Surrogate-model predictions

{"formula": "Cr(110) deposited on MgAu(110)", "xc": "ML-r2SCAN+rVV10", "work of separation [J/m²]": 3.11}
{"formula": "PdGe(111) deposited on MgAu(110)", "xc": "ML-r2SCAN+rVV10", "work of separation [J/m²]": 2.07}
{"formula": "Pd(110) deposited on Cu2ZnGeSe4(001)", "xc": "ML-r2SCAN+rVV10", "remark": "this method failed a lab check: work of separation", "work of separation [J/m²]": 1.72}
{"formula": "Ni(001) in contact with TiSi2(001) (C49 type)", "xc": "ML-r2SCAN+rVV10", "remark": "this method has passed no lab check, and failed one on pairs that react", "work of separation [J/m²]": 4.49}
{"formula": "SrTiO3(100) deposited on PbTe(110)", "xc": "ML-r2SCAN+rVV10", "work of separation [J/m²]": 0.62}
{"formula": "Pm-3m YMg(110) on Pm-3m ZrRu(100)", "xc": "ML-r2SCAN+rVV10", "work of separation [J/m²]": 4.4}
{"formula": "CaF2(111) deposited on CaMg2Sb2(0001)", "xc": "ML-r2SCAN+rVV10", "work of separation [J/m²]": 0.71}
{"formula": "RbDyS2(0001) deposited on Ga2Te5(100)", "xc": "ML-r2SCAN+rVV10", "work of separation [J/m²]": 0.33}
{"formula": "AlP(111)B deposited on CdF2(111)", "xc": "ML-r2SCAN+rVV10", "work of separation [J/m²]": 1.85}
{"formula": "YB12(111) deposited on SrPd5(10-10)", "xc": "ML-r2SCAN+rVV10", "work of separation [J/m²]": 3.63}
{"formula": "WSi2(001) deposited on Nb5Si3(100)", "xc": "ML-r2SCAN+rVV10", "work of separation [J/m²]": 4.18}
{"formula": "LiZnP(110) deposited on MgTe2(110)", "xc": "ML-r2SCAN+rVV10", "work of separation [J/m²]": 0.8}
{"formula": "Ir3Si(001) deposited on Ti2AlN(0001)", "xc": "ML-r2SCAN+rVV10", "work of separation [J/m²]": 6.98}
{"formula": "Rb2SnCl6(111) deposited on tetragonal ZrO2(101)", "xc": "ML-r2SCAN+rVV10", "work of separation [J/m²]": 0.44}
{"formula": "Cu3Au(111) on BaO-ended BaZrO3(001) (cubic perovskite structure)", "xc": "ML-r2SCAN+rVV10", "remark": "this method failed a lab check: a work of adhesion's change between two substrates", "work of separation [J/m²]": 0.93}
{"formula": "I4/mmm Pa(101) on Pm-3m VIr3(111)", "xc": "ML-r2SCAN+rVV10", "work of separation [J/m²]": 5.28}